Sc5Ir4Cu (No. 123)
functional: ML-DFT (r2SCAN)
Drude plasma frequency: 3.9 eV

Y20Ge7TeSe15 (No. 11)
functional: ML-DFT (r2SCAN)
bulk elastic modulus: 67 GPa